ML-r²SCAN predicts that amorphous Ge<sub>61</sub>Se<sub>39</sub> (at.%) (remark: a learned potential made the glass) has a static dielectric constant of 21.
ML-r²SCAN predicts that amorphous Hf<sub>0.65</sub>La<sub>0.35</sub>O<sub>1.491</sub>N<sub>0.223</sub> (remark: a learned potential made the glass) has a static dielectric constant of 22.
ML-r²SCAN gives amorphous (HfO<sub>2</sub>)<sub>0.56</sub>(SiO<sub>2</sub>)<sub>0.44</sub> (remark: a learned potential made the glass) a static dielectric constant of 10.
ML-r²SCAN predicts that amorphous (SnO<sub>2</sub>)<sub>0.456</sub>(GeO<sub>2</sub>)<sub>0.269</sub>(ZnO)<sub>0.238</sub>(In<sub>2</sub>O<sub>3</sub>)<sub>0.036</sub> (remark: a learned potential made the glass) has a static dielectric constant of 13.